Estimates, from a fitted model

Columns: ML-estimated workfunction [electron volts]; ML-estimated bulk modulus B [GPa]; ML-estimated Debye temperature θ_D [K]
ScO, 3.1 170 666
Zn₁.₇₁Sn₀.₂₉N₂, 4.7 150 478
CaY₂O₄, 3.7 120 493
NaNdHg₂, 3.4 46 160
NbSi₁.₈₄As₀.₁₆, 4.6 180 624
BaCuHTe, 3.9 41 223
AgB0.28Sb0.72Te2, 4.9 36 145
Rh₀.₉Ba₀.₁Se₁.₉₂, 5.0 110 271
Ni₀.₀₅Pt₀.₉₅, 5.8 290 244
Ba₄H, 2.5 11 127
GeRe₂, 4.8 260 304
EuFe₆, 3.6 100 327
TlCuO, 4.5 32 164
RbSe₄, 4.3 12 142
Ga₄Se₃, 4.6 41 254
CsLaTe₀.₇₅S₁.₂₅, 3.8 34 190